About these data: all values are estimated by a machine-learned model of the named method and are neither calculated nor measured. Some random noise has been added.

ML-predicted HSE06 binding energy (positive if they attract) (between neutral defects) for a Pt interstitial adjacent to a Pd interstitial in rutile titanium dioxide: 0.3 eV.
Checked the ML-predicted HSE06 pairing energy (positive = bound) for neutral pair from neutral constituents for P on O's site next to interstitial Ni in bixbyite In2O3 (Ia-3) and got 1.9 eV.
At the ML-predicted HSE06 level, the binding energy (positive if they attract) (between neutral defects) for the Na_N-V_N complex in orthorhombic disilicon dinitride oxide (Si₂N₂O) (Cmc2₁) is about 0.6 eV.
If you need the pairing energy for neutral pair from neutral constituents (positive if bound) for Na on W's site next to interstitial Sc in 2H-WSe2 (P63/mmc), ML-predicted HSE06 gives 3.8 eV.
For reference, the ML-predicted HSE06 binding energy of the complex (neutral pair from neutral constituents, isolated defects minus complex) for the Zr(Hf)-Na(Si) complex in zircon-type HfSiO4 is about 0.3 eV.
The predicted binding energy (positive if they attract) (between neutral defects) for the V_O–Agᵢ center in cubic In₂O₃, using ML-predicted HSE06, is 1.3 eV.
For a vacancy of As next to interstitial Hf in cubic BAs (F-43m), ML-predicted HSE06 gives the binding energy (positive means attraction) for neutral defects as about 4.62 eV.
Property: pairing energy (isolated defects minus complex) for neutral pair from neutral constituents; system: the chlorine–bismuth complex (Cl(O)–Bi(O)) in baddeleyite (ZrO2); ML-predicted HSE06 value: 2.8 eV.
The ML-predicted HSE06 prediction for the binding energy (positive if they attract) (between neutral defects) of the Hfᵢ-Hᵢ associate in wurtzite beryllium oxide (P6₃mc, No. 186) is about 1.7 eV.
For the (Cu_{i}–In_{Al}) defect complex in zinc-blende aluminum arsenide (F-43m), ML-predicted HSE06 gives the binding energy (neutral pair from neutral constituents, energy cost of separating the pair) as about 0.50 eV.
The ML-predicted HSE06 data give the binding energy (neutral defects, energy cost of separating the pair) for the Ge_Si-W_Si complex in 4H-silicon carbide as 0.5 eV.
